Machine-learning estimates for known or invented materials (not first-principles results)

ML-r²SCAN run on monoclinic MnGaCo₄Cu (Cm) finished: longitudinal wave velocity = 5.58 km/s